{"compound": "monoclinic tantala (Ta2O5)", "space_group": "P2_1/c", "method": "ML-r2SCAN and r2SCAN+rVV10", "static permittivity": 30.2}
{"compound": "monolayer h-BN on Sn(100)", "method": "ML-r2SCAN+rVV10 with HSE06 band edges", "remark": "this method failed a lab check", "electron barrier [eV]": 2.83}
{"compound": "cubic PbSiS3", "space_group": "Pm-3m", "method": "ML-r2SCANh", "static permittivity": 71}
{"compound": "CsLi3CeO4", "space_group": "P-1", "system": "(001) surface, from the bulk band edges", "method": "ML-HSE", "ionization potential [eV]": 3.13}
{"compound": "monoclinic FeUBr6", "space_group": "C2/m", "method": "ML-r2SCAN+U+rVV10", "mean electron mass [electron masses]": 8.3}
{"compound": "cubic V2TcSi(331) surface", "space_group": "F-43m", "method": "ML-r²SCAN", "work function [eV]": 4.26}
{"compound": "orthorhombic DyAgSe2", "space_group": "P2_12_12_1", "system": "P-for-Se substitution (P_{Se})", "method": "ML-HSE", "remark": "further charges may be stable; 4f levels left out", "transition level above valence band (+1/0) [eV]": 0.09}
{"compound": "tetragonal CuGa2AsSe2", "space_group": "I-4m2", "system": "N-for-Se substitution (N_{Se}), in the growth that favours it most", "method": "ML-r2SCAN with HSE06 band edges", "remark": "further charges may be stable", "formation energy with Fermi level in mid gap [eV]": 2.36}
{"compound": "CuZn(110)–disilicon dinitride oxide (110) (sinoite type) interface", "method": "ML-r2SCAN+rVV10 with HSE06 band edges", "electron barrier [eV]": 4.17}
{"compound": "YSc0.25Ga0.75O3/LaGa0.25Al0.75O3 heterojunction, pseudomorphic on YGa0.75Sc0.25O3(001)", "method": "an ML model of a dielectric-dependent hybrid with spin–orbit coupling", "remark": "this method failed a lab check", "electron barrier from the first layer into the second [eV]": -0.69}
{"compound": "Pnnm RuP2(001) on Fd-3m La2Zr2O7(110)", "method": "ML-r2SCAN+rVV10 with HSE06 band edges", "valence offset (film less substrate) [eV]": 2.88}
{"compound": "Ca4CuO2(O2)3", "space_group": "Cc", "method": "ML-r2SCAN+U+rVV10", "bulk modulus [GPa]": 90}
{"compound": "amorphous Si66Sc19Al15 oxide", "method": "an ML model of a learned potential", "density [g/cm³]": 2.49}
{"compound": "orthorhombic Al15O16", "space_group": "Cmc2_1", "method": "ML-r2SCAN+U", "mean electron mass [electron masses]": 1.08}
{"compound": "ZrVSi/silicon(111) contact, with interfacial Be", "method": "ML-r²SCAN", "interface energy [J/m²]": 0.71}
{"compound": "rhombohedral Pd4CoPtGa2", "space_group": "R3m", "method": "ML-r²SCAN", "predicted band gap [eV]": 0.00}